Formula; Symmetry; Method; Estimated min. direct gap [eV]
GeScInS4; R3m; ML-r2SCAN+rVV10; 1.35